At the ML-r2SCAN+rVV10 level, Pt$_2$TiSr$_6$ (space group P$\bar{3}$1m) shows a volume-specific absorption cross-section σ$_{abs}$/V of a small sphere in H₂O (700–1350 nm) of 8.31 μm²/μm³.
According to ML-r2SCAN, Ni7PtGe8 (space group P-1) has a volume-specific absorption cross-section σ$_{abs}$/V of a small sphere in H₂O (700–1350 nm) of 5.16 μm²/μm³.